Estimates, from a fitted model

Table. ML-estimated thermal conductivity λ [W m⁻¹ K⁻¹].
cadmium phosphide (CdP): 2.34
H12B5Cl3N (P2_12_12_1): 1.80
Zr1.008Nb0.112Ir0.98Sb0.9: 6.2
AlZn4AgSe3S3: 1.01
barium niobium antimonide (BaNb4Sb12): 2.39
Rb0.94Cs0.06Br: 1.88
NaAg2Sb3Te6: 0.50
LiClO3 (lithium chlorate): 1.71
LiYbS2 (lithium ytterbium sulfide): 2.70
tantalum lead oxide (Ta2PbO6): 2.30
DyTl3(NdO3)4: 1.68
AuSF7: 0.92
InFe2Cu intermetallic: 23.0
Be3As2 (beryllium arsenide): 16.2
praseodymium palladium antimonide (PrPdSb): 2.44
ruthenium tungsten silicide (Ru0.4W0.6Si2): 25.2
HoAu3Cl12: 0.94
OsBr3 (osmium tribromide): 2.71
Cs3Al3SiO8: 1.52
ClF21Na3P3Sn2: 0.78
Be2Ge0.8Sn0.2O4: 10.3
niobium selenide (Nb7Se12) (C2/m): 2.27
SrFBaDyS3: 1.38
zirconium titanium cobalt antimonide (Zr0.9Ti0.1CoSb): 11.9